These calculated values have been blurred a little, so none is exact.

Q: What is the approximate r2SCAN vacancy formation energy for Ta migration by the vacancy mechanism in Nb (Im-3m, bcc, on Nb's site, paired with a vacancy of Nb)? A: about 2.7 eV.
Density functional theory with approximate r2SCAN puts the highest saddle-point energy for solute jumps for migration of the Sc_Y–V_Y pair in bixbyite Y2O3 (#206, charge state -3) at about 2.80 eV.
The approximate r2SCAN value of the solute energy relative to the main interface site (substituted for Ga, second atomic layer on the In0.25Ga0.75As side) for tin substituted for gallium or indium at the interface between In0.25Ga0.75As and the GaAs(001) substrate (1.56×10¹⁴ per cm²) is about 0.02 eV.
For the E_bind (positive = bound) for Ge_Si^× + Ni_i^× + h⁺ → (Ge_Si-Ni_i)^• of the nickel interstitial complexed with a substitutional germanium dopant (Ni_i–Ge_Si) in c-Si (remark: Ge_Si–Ni_i(+1) is lower with its parts further apart), approximate HSE06 yields about -0.5 eV.
If approximate r2SCAN is used for sodium hopping between interstitial positions in wurtzite BeO (#186, charge state +1), the resulting energy barrier for migration within the (0 0 1) plane is 0.48 eV.
For reference, the approximate HSE06 energy barrier for migration within the (0 0 1) plane for gallium hopping between interstitial positions in hexagonal BN (#194, charge state +1) is 0.35 eV.
What does approximate r²SCAN+rVV10 with HSE06 band edges give for the valence band offset ΔEv (positive if lower in the top layer) of GaSe on HfNBr (remark: this method failed a lab check: barrier for holes)? -1.1 eV.
If you need the impurity segregation energy (interface minus bulk In0.5Al0.5As) for boron substituted for aluminum or indium at the interface between In0.5Al0.5As and the InP(001) substrate (1.43×10¹⁴ per cm²), approximate HSE06 gives -0.2 eV.
Within approximate r²SCAN+rVV10 with HSE06 band edges, the conduction band offset ΔEc (positive if lower in the bottom layer) for WSe2/PtSeS bilayer comes to about 1.21 eV.
System: Mo alloyed with Br (T = 850 K); functional: approximate r2SCAN; Gibbs energy of GB segregation: -1.8 eV.
Note on the hydrogen interstitial complexed with sodium at the copper position (H_i–Na_Cu) in cuprite (Cu2O): E_bind (positive = bound) for Na_Cu^× + H_i^× → (Na_Cu-H_i)^× with approximate r2SCAN is 0.3 eV.
Note on carbon substituted for arsenic or phosphorus at the interface between In0.5Ga0.5As and the InP(001) substrate (0.72×10¹⁴ per cm²): impurity segregation energy (interface minus bulk InP) with approximate r2SCAN is about -0.2 eV.
Entry for Al on Hf's site next to F on O's site in monoclinic HfO2 (P21/c): approximate r2SCAN E(d = 4.28 Å) − E(nearest pair) for q = 0 (lowest found) = 0.3 eV.
For migration of the Ti_B–V_B pair in zinc-blende BN (#216, charge state -2), we find the approximate HSE06 migration energy (Em) for three-dimensional transport to be about 4.7 eV.
Within approximate HSE06, the (+2/+1) charge transition level above the VBM for magnesium at the aluminum position complexed with lanthanum at the aluminum position (Mg_Al–La_Al) in alpha-Al2O3 (#167) (remark: the host may rearrange around La_Al–Mg_Al(+1)) comes to about 0.38 eV.
